Surrogate-model predictions

| formula | symmetry | system | functional | remark | result |
|---|---|---|---|---|---|
| OZn | - | Ta_{Zn}–Fe_{i} | estimated hybrid DFT (HSE06) | - | binding energy (> 0 is attractive) for (Ta_{Zn}–Fe_{i})••••• formed from Ta_{Zn}••• + Fe_{i}•• -2.24 eV |
| β-Ga2O3 | C2/m | Be_{Ga}–W_{Ga} | surrogate hybrid DFT (HSE06) | - | binding energy (> 0 is attractive) for neutral defects 2.86 eV |
| ferroelectric orthorhombic HfO2 | - | C_{Hf}–H_{i} | ML-predicted hybrid DFT (HSE06) | - | binding energy (> 0 is attractive) for (C_{Hf}–H_{i})′′′ formed from C_{Hf}′′ + H_{i}′ 1.9 eV |
| 3C-CSi | F-43m | Au_{C}–Ti_{Si} | ML-estimated hybrid DFT (HSE06) | - | binding energy (> 0 is attractive) for neutral defects 1.05 eV |
| O3Sc2 | Ia-3 | Sb diffusing interstitially, bixbyite, charge state +5 | surrogate DFT (r2SCAN) | - | migration barrier 2.4 eV |
| cubic Y2O3 | Ia-3 | interstitial C next to interstitial H | estimated hybrid DFT (HSE06) | shallow levels aren't counted | acceptor ionization energy (0/-1) 3.39 eV |
| CdTe | F-43m | P migration by the interstitial mechanism, zinc-blende, charge -1 | estimated DFT (r2SCAN) | - | migration barrier 0.71 eV |
| bixbyite In2O3 | Ia-3 | Cl on O's site next to N on O's site | ML-estimated hybrid DFT (HSE06) | - | binding energy (> 0 is attractive) for (Cl_{O}–N_{O})•• formed from Cl_{O}• + N_{O}• -0.12 eV |
| Ta | Im-3m | Ta-vacancy-assisted migration of Ta-site O, bcc | surrogate DFT (r2SCAN) | - | migration barrier 0.96 eV |
| GaInO4Zn | P2/m | Hf_{Zn}–Si_{Ga}, an ordered alloy | estimated hybrid DFT (HSE06) | - | binding energy (> 0 is attractive) for (Hf_{Zn}–Si_{Ga})••• formed from Hf_{Zn}•• + Si_{Ga}• -0.4 eV |
| TeZn | - | La_{Zn}–Li_{i} | surrogate hybrid DFT (HSE06) | - | binding energy (> 0 is attractive) for (La_{Zn}–Li_{i})•• formed from La_{Zn}• + Li_{i}• -0.16 eV |
| hexagonal BN | - | Re_{B}–Va_{N} | ML-hybrid DFT (HSE06) | shallow levels aren't counted | (-1/-2) double acceptor level above the valence band 5.52 eV |
| α-Al2O3 | R-3c | Li on Al's site next to Mg on Al's site | ML-estimated hybrid DFT (HSE06) | shallow levels aren't counted | (-2/-3) triple acceptor level above the valence band 2.32 eV |
| antiferrodistortive O3SrTi | - | As_{Sr}–Cl_{i} | surrogate hybrid DFT (HSE06) | - | binding energy (> 0 is attractive) for (As_{Sr}–Cl_{i})•••• formed from As_{Sr}••• + Cl_{i}• 0.37 eV |
| α-quartz SiO2 | P3221 | Ca on Si's site next to Ga on Si's site | ML-estimated hybrid DFT (HSE06) | - | binding energy (> 0 is attractive) for EF at the VBM 1.39 eV |
| monoclinic ZrO2 | P21/c | Mg on Zr's site next to a vacancy of Zr | ML-predicted hybrid DFT (HSE06) | shallow levels aren't counted | (-2/-4) transition level above the valence band 2.23 eV |